Surrogate-model predictions

## alpha-Al2O3 [R-3c], In on Al's site next to interstitial Be
ML-predicted HSE06 results
binding energy (> 0 is attractive) for Fermi energy at the conduction band edge: 1.06 eV